Formula	Symmetry	System	Method	Remark	Result
Sr2Hf17	P63/mmc	-	ML-r2SCAN	without LO-TO splitting	top optical phonon 170 cm⁻¹
amorphous Hf0.9Si0.1O2–1L-WS2 interface	-	-	ML-r2SCAN with hybrid band edges	a learned potential made the glass; this method failed a lab check	electron barrier 1.93 eV
ZnSiAsP	Cc	Al replacing Si (Al_Si)	ML-DD-RSH-CAM	further charges may be stable	transition level above valence band (0/-1) 0.01 eV
Ga2Mn3Al	C2	(40-1) surface	ML-r2SCAN	-	surface energy 1.38 J/m²
ScCuSnSe3	Cmcm	-	ML-r2SCAN	-	energy of formation -0.96 eV per atom
double-layer FeSe2	-	-	ML-r2SCAN+rVV10	this method failed a lab check	work of separation 0.422 J/m²
P2Se3 (diphosphorus triselenide)	C2/m	(201) surface plane, from the bulk band edges	ML-HSE06	-	ionization potential 5.43 eV
amorphous germanium-silicon-selenium (4 at.% Ge, 18 at.% Si and 78 at.% Se)	-	-	ML-r2SCAN with HSE06's shift	a learned potential made the glass; this method failed a lab check	predicted Tauc gap 1.80 eV
amorphous germanium-antimony-tellurium-selenium (27 at.% Ge, 14 at.% Sb, 28 at.% Te and 31 at.% Se)	-	-	ML-r2SCAN+rVV10	a learned potential made the glass	formation energy -0.07 eV/atom
1L-α-In2Se3 (octahedral In down) in contact with PdBi2	-	-	ML-r2SCAN+rVV10 with HSE06 band edges	this method failed a lab check	electron barrier -0.50 eV
Ca6AgAs9Au3	I-4	-	ML-r2SCAN+rVV10	-	plasma frequency 2.49 eV
ordered GaSb0.25As0.75	P-43m	Sn replacing As (Sn_As)	ML-HSE06	further charges may be stable	transition level above valence band (0/-1) 0.06 eV
BaWO4	P21/c	Mn on Ba's site, in the growth that favours it most	ML-r2SCAN with HSE06 band edges	further charges may be stable	formation energy with Fermi level in mid gap 1.32 eV
amorphous Zr-Sn-Zn-O (cation ratio Zr:Sn:Zn = 46:35:19)	-	-	ML-r2SCAN+rVV10	a learned potential made the glass	density 5.90 g/cm³
amorphous lanthanum-boron-nitrogen (21 at.% La, 55 at.% B and 24 at.% N)	-	-	ML-r2SCAN	a learned potential made the glass; the modulus is about 15% above a fully relaxed glass's	Young's modulus 109 GPa
ScVO4	I41/a	Si on V's site, in the growth that favours it most	ML-r2SCAN with HSE06 band edges	further charges may be stable	formation energy with Fermi level in mid gap 0.72 eV
amorphous W-Y-O (cation ratio W:Y = 52:48)	-	-	ML-r2SCAN with HSE06's shift	a learned potential made the glass; this method failed a lab check	predicted Tauc gap 4.35 eV
HgZnSbI	Pmma	(001) surface plane	ML-r2SCAN+rVV10	-	ionization potential 5.41 eV
Mg3AlSb3	Pnma	-	ML-r2SCANh	-	predicted band gap 0.79 eV
Zr2InCu3Ni2O9	P-1	neutral missing Zr atom (v_Zr), Zr-rich limit	ML-r2SCAN	-	defect formation energy 10.73 eV
W2PdPt3	Pmm2	-	ML-r2SCAN	-	bulk modulus 302 GPa
Al3Sc(111)–WO3(001) interface	-	-	ML-r2SCAN+rVV10 with HSE06 band edges	-	electron barrier -0.01 eV
TiSb2 on top of F-terminated diamond(111)	-	-	ML-r2SCAN with HSE06 band edges	this method failed a lab check	electron barrier 0.75 eV
interface of In0.125Al0.6875Ga0.1875P with In0.25Ga0.75As grown on GaAs0.75P0.25(001)	-	-	ML-HSE06 + spin-orbit coupling	this method failed a lab check	hole barrier from the first layer into the second -0.97 eV
NaGdMgC2O6	P6222	-	ML-r2SCAN	-	mean electron mass 9.0 electron masses
SrFeZr2N4	Cmcm	neutral missing N atom (v_N), N-rich limit	ML-r2SCAN	-	defect formation energy 2.18 eV
ZnCr2ZrSe6	Cm	Zn migration by the vacancy mechanism, charge: 1, path: the easiest	ML-r2SCAN+rVV10 on a learned potential's paths	-	migration barrier 0.90 eV
SnSSe	Immm	-	ML-r2SCAN+rVV10	without LO-TO splitting	top optical phonon 319 cm⁻¹
LaLuPt	P4/nmm	(100) surface plane	ML-r2SCAN	-	surface energy 1.04 J/m²
BaNiAs2O7	Cm	-	ML-HSE06	-	electronic permittivity 3.08
Pm-3m RuAl(111) on P63/mmc GaSe(0001)	-	-	ML-r2SCAN+rVV10 with HSE06 band edges	this method failed a lab check	electron barrier 0.65 eV
Ga2Se5	C2/m	-	ML-HSE06+D3	-	predicted band gap 1.76 eV